Al4Ca3H12O3 (Cmc2_1) by ML-DFT (r2SCAN) -> static εr 10
amorphous Si47W47Ti6 oxide by ML-r2SCAN+rVV10 (remark: a learned potential made the glass) -> ΔEf -2.5 eV atom⁻¹
Cr5Ir5Ni6Rh4 (P4_2/mmc) by ML-DFT (r2SCAN) -> estimated Eg 0.0 eV
CoGe3Rh4Y2 (P-4m2) by ML-DFT (r2SCAN) -> free-carrier plasma frequency 2.6 eV
As3LuTi2 (01-18) (R-3m) by ML-DFT (r2SCAN) -> r²SCAN ΔE_ads(F) -2.3 eV
CsCrTeSe (P-3m1) by ML-hybrid DFT (HSE06) -> estimated Eg 1.0 eV
CoF6Y (R-3) by ML-r2SCAN+U -> effective mass (holes) 21 m_0
Sr2ZrSnO6 (Fm-3m) by ML-DFT (r2SCAN) -> me* 0.4 m_0
Ge3Mn5NRh6Sb (010) (P2) by ML-DFT (r2SCAN) -> ΔE_ads(H2O) at the r²SCAN level -0.6 eV
ordered CuIn0.5Ga0.5Se2 (I-4) by ML-DFT (r2SCAN) -> formation energy -0.6 eV atom⁻¹
In2Sn2Sr3 (Immm) by ML-DFT (r2SCAN) -> modulus of elasticity in shear 24 GPa
SrNbTeO6 (P-31c) by ML-DFT (r2SCAN) -> formation energy -2.3 eV atom⁻¹
CuS2Sc (P2/m), S vacancy by ML-hybrid DFT (HSE06) (remark: further charges may be stable) -> (+/0) thermodynamic transition level above the valence band edge 1.1 eV
Hf8Ti5P4S (Cmcm) by ML-DFT (r2SCAN) -> estimated Eg 0.0 eV
Al2Se2Te2Zn (C2) by ML-r2SCAN+rVV10 -> estimated Eg 2.2 eV
Ir2P on a SiGe (100) substrate by ML-DFT (r2SCAN) -> interfacial energy 0.2 J m⁻²
RbBaYSe3 (C2/m) by ML-hybrid DFT (HSE06) -> estimated Eg 2.7 eV
amorphous As9Si91 by an ML model of a learned potential -> ρ 3.9 g/cm^3
BaBrNSr (P2_1) by ML-DFT (r2SCAN) -> αV/3 at 300 K 17 ppm/°C
AuI (001)/KBrO3 (11-20) stack by ML-r2SCAN+rVV10 with HSE06 band edges -> valence band offset of the film with respect to the substrate 2.0 eV
BNaOSrTe2 (P1), temperature: 300 by ML-DFT (r2SCAN) -> isotropic average of the lattice thermal conductivity tensor at 300 K without isotopic disorder (phonon Boltzmann equation, r2SCAN meta-GGA) 0.9 W/m-K
Ca3Cl8In2 (P-1) by ML-r2SCAN+rVV10 -> effective mass (holes) 3.0 m_0
RhSi on a ZnO (000-1) substrate by ML-r2SCAN with HSE06 band edges (remark: this method failed a lab check) -> φBn 0.2 eV
S6SnZn5 (C2/m) by ML-r2SCAN and r2SCAN+rVV10 -> static εr 25
La8Te9Y4Zn3 (010) (I222) by ML-DFT (r2SCAN) -> WF 3.1 eV
a-Sn59As10Si6S25 by ML-r2SCAN+rVV10 (remark: a learned potential made the glass) -> ρ 5.1 g/cm^3
amorphous Co67Si28Ti5 oxide by ML-r2SCAN+rVV10 (remark: a learned potential made the glass) -> ΔEf -2.2 eV atom⁻¹
bilayer FeSe2 by ML-r2SCAN+rVV10 (remark: this method failed a lab check) -> work of separation 0.42 J m⁻²
trigonal GeO2 (10-10)/CdP2 (100) stack by ML-r2SCAN+rVV10 with HSE06 band edges -> valence band offset of the film with respect to the substrate -2.9 eV
junction between SrHf0.5Sn0.5O3 and SrSnO3 on KTaO3(001) by an ML model of a dielectric-dependent hybrid with spin–orbit coupling (remark: this method failed a lab check) -> valence band offset of the first layer with respect to the second layer 0.0 eV
B2Os2Pr (Fddd) by ML-DFT (r2SCAN) -> compression modulus 206 GPa
LaMg (110)/Li2S (111) stack by ML-r2SCAN+rVV10 with HSE06 band edges (remark: this method failed a lab check) -> φBn 1.0 eV